Machine-learning estimates, not calculations

- Pm-3m ScAl3(100)/Pm-3m TmAu(100) interface: surrogate r2SCAN+rVV10 work of separation 2.6 J/m²
- Pnma IrSi(010) on P63/mmc Ta3AlC2(0001): surrogate r2SCAN+rVV10 work of separation 5.1 J/m²